These calculated values have been blurred a little, so none is exact

SiC (F-43m), Ge hopping via vacancies, 3C, on Si's site, paired with a vacancy of Si, charge -1, unpaired electrons: 3
functional: approximate HSE06
remark: If the spin changes on the way, to 1 unpaired electrons, the barrier in r2SCAN could be as low as 3.52 eV; If the spin changes on the way, to 1 unpaired electrons, the barrier in HSE06 could be as low as 3.47 eV
migration barrier (in all three dimensions): 4.15 eV

alpha-Al2O3, nearest-neighbor pair of zirconium in place of one aluminum atom and germanium replacing an aluminum atom
functional: approximate HSE06
remark: some electrons of Ge_Al–Zr_Al(-4) may be the host's own; Ge_Al–Zr_Al(-4) may not be converged; the host may rearrange around Ge_Al–Zr_Al(-4); some electrons of Ge_Al(-3) may be the host's own
pair binding energy (Ge_Al(-3) + Zr_Al(-1) → Ge_Al–Zr_Al(-4)): 1.34 eV

α-quartz SiO2, Sn_i(0)
functional: approximate r2SCAN
remark: r2SCAN's barrier changed by +0.57 eV from the smaller supercell to the larger, so it may not be converged in the cell's size; The lowest form's or the saddle's largest moves, in the smaller cell and then in HSE06, add up to over 0.8 Å, so HSE06's value is less sure
activation energy for migration (along [0 0 1]): 1.7 eV

zinc-blende GaP, one S atom in place of a host P atom with N on the P sublattice as its nearest neighbour
functional: approximate HSE06
E_B (neutral): 0.27 eV

hexagonal BN, complex of a boron atom occupying a nitrogen site and magnesium in place of one boron atom
functional: approximate HSE06
remark: B_N(+1) may not be converged
association energy for B_N(+1) + Mg_B(+1) → B_N–Mg_B(+2): 6.45 eV

bixbyite In2O3, complex of substitutional F on the O sublattice and N in place of one O atom
functional: approximate HSE06
remark: F_O–N_O(+5) may not be converged
binding energy (attraction positive) for F_O(+1) + N_O(+4) → F_O–N_O(+5): -1.36 eV

wurtzite GaN (P63mc), C at a N site next to Si at a Ga site
functional: approximate HSE06
ε(+1/0) − E_V: -0.21 eV

w-AlN, nearest-neighbour pair of O on the N sublattice and the Ca_Al substitutional defect
functional: approximate HSE06
binding energy evaluated at the conduction band's bottom: 0.47 eV

monoclinic HfO2 (P21/c), first-neighbour pair formed by Zr on the Hf sublattice and an extra H atom between lattice sites
functional: approximate HSE06
energy gain upon Zr_Hf(0) + H_i(-1) → Zr_Hf–H_i(-1): 0.13 eV

zinc-blende CdTe, Ga on Cd's site next to a vacancy of Te
functional: approximate HSE06
binding energy associated with Ga_Cd(+1) + v_Te(0) → Ga_Cd–v_Te(+1): 0.21 eV

ZrO2 (P42/nmc), Cl migration by the interstitial mechanism, tetragonal, charge +1
functional: approximate r2SCAN
remark: r2SCAN's barrier changed by -1.27 eV from the smaller supercell to the larger, so it may not be converged in the cell's size; With this defect the whole of the smaller supercell can distort from the tetragonal structure, and fall in r2SCAN by 1.2 eV
migration enthalpy (within the (0 0 1) plane): 1.25 eV

diamond-cubic Ge, Al_Ge-N_Ge complex
functional: approximate HSE06
binding energy for Al_Ge(-1) + N_Ge(-1) → Al_Ge–N_Ge(-2): 0.9 eV

hafnon, HfSiO4, B at a Si site paired with a H atom at an interstitial site
functional: approximate HSE06
transition level above valence band (+1/0): 0.43 eV

tetragonal SrTiO3, O vacancy directly beside the H interstitial
functional: approximate HSE06
remark: sensitive to the host's soft mode; the perfect host can distort, which the reference lacks; the atom fills the vacancy
neutral-state association energy: 2.02 eV

zinc-blende BAs, Be substituting for B and Si on the As sublattice side by side
functional: approximate HSE06
neutral complex dissociation energy: 0.69 eV

hexagonal La2O3, interstitial Co atom carrying total charge +1, unpaired electrons: 2
functional: approximate HSE06
kinetic barrier to long-range diffusion (within the (0 0 1) plane): 1.28 eV

zinc-blende ZnTe, In_Zn–V_Zn complex with charge -1
functional: approximate r2SCAN
migration barrier (in all three dimensions): 1.73 eV

rock-salt MgO, missing Mg atom
functional: approximate HSE06
charge transition level (0/-1) below the conduction band minimum: 5.86 eV

GaSb (F-43m), Na in interstitial configuration in the +1 charge state, zinc-blende
functional: approximate r2SCAN
migration energy (in all three dimensions): 1.03 eV

diamond cubic Si (Fd-3m), extra Na atom between lattice sites with one Sn atom in place of a host Si atom as its nearest neighbour
functional: approximate HSE06
neutral-state association energy: 0.36 eV

diamond (C), one C atom in an interstitial position as a nearest neighbour of substitutional Be on the C site
functional: approximate HSE06
remark: Be_C–C_i(0) has rearranged away from the named sites
ε(0/-2) above the valence band maximum: 4.55 eV

SnO (P4/nmm), Fe migration by the interstitial mechanism, tetragonal, charge +1, unpaired electrons: 3
functional: approximate HSE06
kinetic barrier to long-range diffusion (within the (0 0 1) plane): 0.23 eV

wurtzite ZnO, +3 state of the Sb interstitial
functional: approximate HSE06
remark: In r2SCAN a form with the displaced host atom further from the guest, or the host further rearranged, lies up to 0.3 eV below the lowest compact form
rate-limiting migration barrier (within the (0 0 1) plane): 1.41 eV

zinc-blende InP, P on the In sublattice adjacent to a single Se atom replacing P
functional: approximate HSE06
binding energy of the +2 complex: -0.05 eV